Estimates for ideal, clean interfaces

tetragonal Y₂BiO₂ (001) with an orthorhombic V₃B₄ (001) overlayer by ML-r2SCAN+rVV10 → work of separation (WoS) 2.5 J/m^2
cubic Nb (100) with a hexagonal Nb₂GaC (0001) overlayer by ML-r2SCAN+rVV10 → work of separation (WoS) 4.2 J/m^2
orthorhombic AuSn₄ (010) with a W (110) (Im3̄m) overlayer by ML-r2SCAN+rVV10 → work of separation (WoS) 2.8 J/m^2
Zn (0001) on K-terminated cubic perovskite-structured KMgF₃ (001) by ML-r2SCAN+rVV10 (remark: this method failed a lab check: a work of adhesion's change between two substrates) → interfacial cleavage energy 0.2 J/m^2
Fm-3m PbS(100) on Pnnm FeP2(101) by ML-r2SCAN+rVV10 → work of separation (WoS) 0.9 J/m^2
tetragonal Cu₂HgGeS₄ (103) with a cubic ScPd₃ (111) overlayer by ML-r2SCAN+rVV10 (remark: this method failed a lab check: work of separation) → work of separation (WoS) 1.8 J/m^2
tetragonal BaHBr (001) with an orthorhombic BiF₃ (010) overlayer by ML-r2SCAN+rVV10 → work of separation (WoS) 0.5 J/m^2
cubic AlAs (110) with a tetragonal BaSrTi₂O₆ (100) [perovskite (110)] overlayer by ML-r2SCAN+rVV10 → work of separation (WoS) 1.6 J/m^2
Fd-3m MgCu2(110) on P63/mmc Zr(0001) by ML-r2SCAN+rVV10 → work of separation (WoS) 3.3 J/m^2
W (110) on Ti-terminated 312 MAX-structured Ti₃SiC₂ (0001) by ML-r2SCAN+rVV10 (remark: this method has passed no lab check, and failed one on pairs that react) → interfacial cleavage energy 5.2 J/m^2
tetragonal Sr₂ZnN₂ (001) with a tetragonal ZrH₂ (101) overlayer by ML-r2SCAN+rVV10 (remark: this method failed a lab check: work of separation) → work of separation (WoS) 1.1 J/m^2
Fd-3m YPt2(110) on P6/mmm ZrB2(10-11) by ML-r2SCAN+rVV10 → work of separation (WoS) 3.6 J/m^2